Estimates for ideal, clean interfaces

1. fcc Ag(100)/tetragonal Ba3In2O6(001) interface: ML-predicted r2SCAN+rVV10 (remark: this method failed a lab check: work of separation) work of separation 0.8 J m⁻²
2. orthorhombic BaAg2(112)/trigonal ZrS2(0001) interface: ML-predicted r2SCAN+rVV10 (remark: this method failed a lab check: work of separation) work of separation 1.2 J m⁻²